| Compound | Symmetry | Case | Functional | Result |
|---|---|---|---|---|
| K3InTe3 (potassium indium telluride) | P213, cubic | neutral missing tellurium atom, Te-rich | ML-r2SCAN+rVV10 | formation energy E_f 2.18 eV |
| PdGe/4H-SiC(0001) metal-semiconductor junction | - | - | ML-r²SCAN | interface energy per unit area 1.59 J/m2 |